Estimated by a model fitted to DFT

Q: What does surrogate r²SCAN+rVV10 give for Pm-3m Ba3SnO(100) on P63/mcm Zr5Ge3(10-10)?
A: The W_sep is 1.8 J/m².

Q: What does surrogate r²SCAN+rVV10 give for P63mc ZnO(10-10) on P4/nmm BaHI(001)?
A: The W_sep is 0.4 J/m².

Task: estimate the surrogate r²SCAN+rVV10 result for cubic scandium trialuminide (110) on top of hexagonal indium nitride (11-20) (remark: this method failed a lab check: work of separation).
Answer: W_sep 2.4 J/m²

Task: estimate the surrogate r²SCAN+rVV10 result for monoclinic Pt₃Si(11-1) on top of rhombohedral La₄Ti₃O₁₂(01-12) (remark: this method failed a lab check: work of separation).
Answer: W_sep 1.9 J/m²

Task: estimate the surrogate r²SCAN+rVV10 result for cubic Nb₃Pt(100) on top of perovskite yttrium scandate (100) (remark: this method failed a lab check: work of separation).
Answer: W_sep 2.4 J/m²

Q: What does surrogate r²SCAN+rVV10 give for α-V₃S(100) on top of cubic TbNiSb(100) (remark: this method failed a lab check: work of separation)?
A: The W_sep is 2.9 J/m².

Task: estimate the surrogate r²SCAN+rVV10 result for cubic calcium(111) on top of monoclinic yttrium disilicate (010) (remark: this method failed a lab check: work of separation).
Answer: W_sep 1.1 J/m²

Task: estimate the surrogate r²SCAN+rVV10 result for orthorhombic Ti₆Ge₅(010) on top of tetragonal hafnium dihydride (101).
Answer: W_sep 2.6 J/m²